Predictions of a model fitted to DFT for possibly hypothetical materials (not calculations).

When BaFe2(As2O7)2 [C2/c] is calculated with ML-r2SCAN+U and HSE06, the optical anisotropy Δn is 0.049.
We ran ML-r2SCAN+rVV10 on Sr2SnBiAs [P2_1/m] (temp. 300 K) and found that its lattice thermal conductivity along the c axis is 0.81 W/m·K.
We ran ML-r2SCAN meta-GGA on La2Sn2O5 [P42/m] and found that its Fröhlich coupling constant α for electrons is 1.93.
We ran ML-r2SCAN with spin–orbit coupling on SrZnF4 [P2_1/c] and found that its CB spin-splitting coefficient α is 0.0000 eV Å.